Machine-learning estimates, not calculations

monoclinic Nb2Se(001) with a cubic Ta(110) overlayer by estimated r2SCAN+rVV10 -> work of separation per unit area 3 J m-2
cubic YH2(111) with a hexagonal TaB2(0001) overlayer by estimated r2SCAN+rVV10 -> work of separation per unit area 2.8 J m-2
tetragonal HfH2(112) with a tetragonal TaO2(100) overlayer by estimated r2SCAN+rVV10 -> work of separation per unit area 1.9 J m-2
Na(110) on C(0001) (graphite structure) by estimated r2SCAN+rVV10 (remark: this method failed its lab check) -> interface separation energy 0.4 J m-2